Values estimated by a neural network for known or invented materials:

## hafnium-silicon-tellurium-selenium glass (5 at.% Hf, 10 at.% Si, 12 at.% Te and 73 at.% Se)
ML-r2SCAN+rVV10 results
remark: a learned potential made the glass
ρ: 4.40 g/cm3

## BeN2P (Pna21), (110) surface plane, from the bulk band edges
ML-DFT-HSE06 results
ionization potential: 7.33 eV